## Mg2CdF6(110) surface in P4_2/mnm
ML-r2SCAN+U results
IP: 8.8 eV

## Ca3In2O6 in I4/mmm
ML-DFT-r2SCAN results
high-frequency dielectric constant ε∞: 3.9

## CuF(OH) (2L)
ML-r2SCAN+rVV10 results
remark: this method failed a lab check
work of separation: 0.86 J/m²

## NbZn2Cu(001) surface in Pmmn
an ML model of the study of adsorption in HSE06 (starting from r2SCAN's structures) results
HSE06 adsorption energy of CO: -1.7 eV

## BaRh2Sn2 in I4/mmm
ML-DFT-r2SCAN results
electrical resistivity at 300 K: 23 μΩ·cm

## Sc in P63/mmc, dilute Sb solute
ML-DFT-r2SCAN results
ΔH_sol (elemental solute reference): -2.1 eV

## BaNb2O6 (barium metaniobate) in P-31m, Cr-for-Nb substitution
ML-DFT-HSE06 results
remark: further charges may be stable
(+/0) defect level above the top of the valence band: 1.2 eV

## W2MoS6 in P-6m2, Nb-for-W substitution
ML-r2SCAN+rVV10 with HSE06 band edges results
remark: further charges may be stable
(0/−) defect level above the top of the valence band: 0.1 eV